Task: estimate the ML-r2SCAN+rVV10 result for Cs2HfBeP4S14 (space group P2/m).
Answer: hole mass 3.3 m_e

Q: What does ML-r2SCAN+rVV10 with HSE06 band edges give for In_{Cd} in Zn13Cd5Te2Se15 (space group I4/m) (in the growth limit that most favours this defect) (remark: further charges may be stable)?
A: The formation energy with Fermi level in mid gap is 0.39 eV.

Task: estimate the ML-r2SCAN, from the Fermi surface result for Ca6As2ON (space group P4/mmm).
Answer: mean plasma frequency 2.80 eV

Task: estimate the ML-r2SCAN+rVV10 with HSE06 band edges result for hexagonal WN(0001)/trigonal CaI2(0001) (remark: this method failed a lab check).
Answer: electron barrier 1.97 eV